Surrogate-model predictions

The (Se(O) + Hᵢ) complex in monoclinic HfO₂ (space group P2₁/c, No. 14) was studied in ML-estimated HSE06 (remark: shallow levels aren't counted), where its ε(5+/3+) − Ev equals 0.91 eV.
The (Li(Zr) + Cuᵢ) complex in HfZrO₄ (space group Pc, No. 7) (ordered arrangement of the alloy atoms) was studied in ML-HSE06 (remark: shallow levels aren't counted), where its ε(2+/+) − Ev equals 0.86 eV.